P4/mmm NbIr(110) on Pmc21 ScAlN2(100) [wurtzite (11-20)]
functional: ML-r2SCAN+rVV10 with HSE06 band edges
remark: this method failed a lab check
n-SBH: 1.76 eV

junction between K₀.₅Na₀.₅SbO₃ and La₀.₅Bi₀.₅In₀.₅Lu₀.₅O₃ on LaScO₃(001)
functional: an ML model of a dielectric-dependent hybrid + spin-orbit coupling
remark: this method failed a lab check
conduction band offset of La₀.₅Bi₀.₅In₀.₅Lu₀.₅O₃ with respect to K₀.₅Na₀.₅SbO₃: 3.34 eV

β-Al0.75Ga1.25O3/β-Al1.5Ga0.5O3 on β-Al0.5In0.25Ga1.25O3(−201)
functional: an ML model of a dielectric-dependent hybrid + spin-orbit coupling
remark: this method failed a lab check
conduction band offset of β-Al₁.₅Ga₀.₅O₃ with respect to β-Al₀.₇₅Ga₁.₂₅O₃: 0.61 eV

Mg₃Ga₂Cr₁₂Se₂₄ (I4̄m2)
functional: ML-DFT (r2SCAN)
electron effective mass m*: 0.33 m₀

ScSbTe3 (Pnma)
functional: ML-r2SCAN and r2SCAN+rVV10
static relative permittivity: 26.9

MgNiAuAl₅ (Imm2)
functional: ML-DFT (r2SCAN)
shear modulus: 49 GPa

AuSBr (P1̄)
functional: ML-r2SCAN+rVV10
formation enthalpy: -0.11 eV/atom

Ti₃Ga on top of InGaAs₂(001)
functional: ML-r2SCAN with HSE06 band edges
remark: this method failed a lab check
n-SBH: -0.13 eV

La₂Ru₁₂P₇ (P6̄)
functional: ML-DFT (r2SCAN)
estimated electronic band gap: 0.00 eV

SrCdS₂ (P6₃mc)
functional: ML-hybrid DFT (HSE06)
estimated electronic band gap: 2.70 eV

calcium metavanadate (C222)
functional: ML-DFT (r2SCAN)
static relative permittivity: 9.3

LaZr2Al9 (R-3m)
functional: ML-DFT (r2SCAN)
intraband plasma frequency: 3.16 eV